## Ho(SO4)(OH) (space group P21/c, #14)
ML-r2SCAN shifted to the HSE06 gap results
maximum theoretical PV efficiency for a 0.5-micrometer-thick absorber (direct absorption only): 0 %

## Zn2SiSe4 (space group I-42m, #121)
ML-r2SCAN results
average phonon frequency ⟨ω⟩: 181 1/cm

## Ba3Sr3AlBi3Au2 (space group Amm2, #38)
ML-r2SCAN+rVV10 results
vibrational Helmholtz free energy at 600 K: -266 meV/atom

## C6H4Ag2N4 (space group P21/c)
ML-HSE06 results
bandgap calculated with spin–orbit coupling (SOC): 3.5 eV

## Co2NbGe (space group P63/mmc, #194)
ML-r2SCAN results
largest atomic magnetic moment: 1.1 μB

## amorphous B61C33N6 at 2.033 g/cm³
ML-r2SCAN with HSE06's shift results
remark: a learned potential made the glass; this method failed a lab check
n at 633 nm: 2.9

## Ba2Ge3O8 (space group P21/c, #14)
ML-r2SCAN results
largest frequency gap in the phonon band structure: 91 1/cm

## ScMnAlIn4GaO12(001) slab (space group P1, #1), from the bulk band edges
ML-r2SCAN results
conduction band minimum below the vacuum level: 4.5 eV

## GdAl3O6 (space group C2/c, #15)
ML-HSE06, on the structure from r2SCAN, of the electrons alone, at long wavelengths results
refractive index (RI): 1.8

## Cs4RbLiGa2F12 (space group R-3m, #166)
ML-r2SCAN results
in-plane (ab) hole effective mass: 21 m_e

## gadolinium molybdate (space group Ia-3d, #230)
ML-r2SCAN shifted to the HSE06 gap results
n_∞: 1.9

## LaCo9Ag2Pd3Ru3 (space group I-4, #82)
ML-r2SCAN results
universal anisotropy index A^U: 0.6

## Sn3SeS2 (space group P-3m1, #164)
ML-r2SCAN+rVV10 results
v_m: 2.7 km s⁻¹

## Be2SnSiN4 (space group Pmn21)
ML-r2SCAN results
magnitude of the hydrostatic piezoelectric strain constant: 0.5 pC/N

## Y5Pt2Sn2 (space group Cmce)
ML-r2SCAN results
maximum Drude plasma frequency: 2.5 eV

## Ni5OGa6 (space group P-4m2, #115)
ML-r2SCAN results
localised surface plasmon Q factor (−ε_1/ε_2) for 633 nm light: 0.1

## CsAgUS3 (space group Cmcm), (001) surface, from the bulk band edges
ML-r2SCAN+rVV10 results
conduction band minimum below the vacuum level: 3.7 eV

## Mg3Si3Se5S4 (space group Pnma, #62)
ML-r2SCAN results
total infrared intensity: 5456 km/mol

## W2CuB4 (space group R-3m)
ML-r2SCAN results
DOS at the Fermi level: 0.24 per eV per atom

## SrMoCo4 (space group R-3m)
ML-r2SCAN results
magnitude of the spin polarization at the Fermi level: 21 %

## VIn2GeBi2Te8 (space group P212121, #19)
ML-r2SCAN results
magnitude of the spin polarization at the Fermi level: 16 %

## Mg3ScS4 (space group Cmmm)
ML-r2SCAN results
shear wave velocity: 4.3 km s⁻¹

## LuCr3Mo3P8 (space group Pmc21)
ML-r2SCAN results
reflectivity at 650 nm: 48 %

## MgTa2Ag (space group Cmcm, #63)
ML-r2SCAN results
DOS at the Fermi level: 0.6 per eV per atom